Formula	Space group	Case	Theory	Result
BaSc2S3	P-3m1	-	ML-HSE06	predicted band gap 0.0 eV
Sr3CaTa4Ni18Au2	P-4m2, #115	-	ML-r²SCAN	formation energy -0.2 eV/atom
Sr3Si5	Cmcm	-	ML-r²SCAN	plasma frequency 2.5 eV
Rb2SrAs2O7	C2/c, #15	evaluated at temperature T = 300 K	ML-r²SCAN	isotopically pure lattice thermal conductivity 0.9 W/(m K)